Calculated results with some random noise added

With approximate HSE06, we obtain for the O monovacancy as a nearest neighbour of the Ti_Hf substitutional defect in monoclinic HfO2 [P21/c] a -1/-2 level relative to the VBM of 5.5 eV.
Calculations on the H_i defect with substitutional F on the O site as its nearest neighbour in orthorhombic Si2N2O with approximate HSE06 (remark: the host may rearrange around F_O–H_i(0)) yield a distance of the 0/-2 level below the conduction band of 1.26 eV.
With approximate HSE06, we obtain for the O vacancy with F on the O sublattice as its nearest neighbour in rutile SnO2 a binding energy for F_O(+1) + v_O(0) → F_O–v_O(+1) of 0.25 eV.
Calculations on Sc on Zr's site next to interstitial F in monoclinic ZrO2 with approximate HSE06 (remark: Sc_Zr–F_i can rearrange into a lower defect; F_i can rearrange into a lower defect) yield a binding energy (positive if they attract) (Sc_Zr(-1) + F_i(-1) → Sc_Zr–F_i(-2)) of 0.1 eV.
Calculations on S substituting for Ge and Ga on the Ge sublattice side by side in germanium with approximate HSE06 yield a (0/-1) level measured from the valence band maximum of 0.38 eV.
With approximate HSE06, we obtain for Ta on Hf's site next to interstitial O in HfZrO4 [Pc] (an ordered alloy) (remark: the host may rearrange around Ta_Hf–O_i(-4); some electrons of Ta_Hf–O_i(-4) may be the host's own; the host may rearrange around Ta_Hf–O_i(-7); Ta_Hf–O_i(-7) may not be converged; some electrons of Ta_Hf–O_i(-7) may be the host's own) a charge transition level (-4/-7) below the conduction band minimum of 0.71 eV.
Calculations on the 1NN complex of N on the O sublattice with Zr at a site normally held by Al in α-Al2O3 with approximate HSE06 yield a +1/0 ionization level above the VBM of 2.57 eV.
Calculations on Ge(i), q = +4 in wurtzite GaN with approximate r2SCAN (remark: In r2SCAN a form with the displaced host atom further from the guest, or the host further rearranged, lies up to 0.5 eV below the lowest compact form) yield a diffusion barrier (within the (0 0 1) plane) of 1.95 eV.
Calculations on substitutional C on the O site and substitutional In on the Ga site on neighbouring sites in beta-Ga2O3 [C2/m] with approximate HSE06 (remark: the host may rearrange around C_O–In_Ga(+2); the host may rearrange around C_O(+2)) yield a fixed-charge binding energy for C_O(+2) + In_Ga(0) → C_O–In_Ga(+2) of 0.01 eV.
With approximate HSE06, we obtain for a nearest-neighbor pair of a V_Si vacancy and P at a Si site in 3C-SiC [F-43m] (remark: P_Si–v_Si(+1) can rearrange into a lower defect; P_Si–v_Si can rearrange into a lower defect; v_Si can rearrange into a lower defect) a complex binding energy for total charge +1 of -0.44 eV.
With approximate HSE06, we obtain for N on the O sublattice with N substituting for O as its nearest neighbour in rutile GeO2 [P42/mnm] a binding energy of the neutral pair of -0.52 eV.
With approximate r2SCAN, we obtain for interstitial Ar atoms, q = 0 in tetragonal SrTiO3 a kinetic barrier to long-range diffusion (within the (1 -1 0) plane) of 0.93 eV.
With approximate HSE06, we obtain for a nearest-neighbor pair of C substituting for O and substitutional Al on the Si sublattice in α-quartz SiO2 (remark: Al_Si–C_O(+3) may not be converged) a binding energy (positive if they attract) (Al_Si(+1) + C_O(+2) → Al_Si–C_O(+3)) of 5.54 eV.
With approximate HSE06, we obtain for the C interstitial as a nearest neighbour of an extra H atom between lattice sites in C [Fd-3m] a defect-pair binding energy for C_i(0) + H_i(-1) → C_i–H_i(-1) of 3.64 eV.
Calculations on S on As's site next to Se on As's site in zinc-blende GaAs with approximate HSE06 (remark: the host may rearrange around S_As–Se_As(0)) yield a binding energy (positive if they attract) (Fermi level at the conduction band's bottom) of 0.16 eV.
Calculations on diffusing Ga interstitials with charge +1 in rhombohedral LaAlO3 with approximate r2SCAN yield a migration energy (in all three dimensions) of 1.27 eV.
With approximate HSE06, we obtain for F in place of one O atom next to a missing Mg atom in MgO [Fm-3m] a binding energy evaluated at the valence band's top of 0.36 eV.
With approximate HSE06, we obtain for the 1NN complex of one H atom in an interstitial position with a single P atom replacing Si in diamond cubic Si an energy lowering upon pairing, P_Si(+1) + H_i(-1) → P_Si–H_i(0) of 0.79 eV.
With approximate HSE06, we obtain for the Nb_Ti substitutional defect and H at an interstitial site side by side in rutile (TiO2) (remark: sensitive to the host's soft mode) a charge transition level (+2/0) below the conduction band minimum of 0.41 eV.
With approximate HSE06, we obtain for S substituting for P next to Si on the In site in zinc-blende InP a binding energy (positive if they attract) (S_P(+1) + Si_In(+1) + e⁻ → S_P–Si_In(+1)) of -0.03 eV.
With approximate r2SCAN, we obtain for the Ag interstitial carrying total charge +1 in garnet Y3Al5O12 a diffusion barrier (in all three dimensions) of 0.11 eV.
With approximate r2SCAN, we obtain for interstitial Ca atoms [+2] in zinc-blende GaSb a rate-limiting migration barrier (in all three dimensions) of 1.61 eV.
Calculations on Hf on Y's site next to interstitial O in cubic Y2O3 with approximate HSE06 yield a transition level for +2/+1 relative to the VBM of 0.49 eV.
Calculations on Na on Ca's site next to O on F's site in fluorite CaF2 with approximate HSE06 (remark: the host may rearrange around Na_Ca–O_F(+1)) yield a transition level above valence band (+2/+1) of 0.8 eV.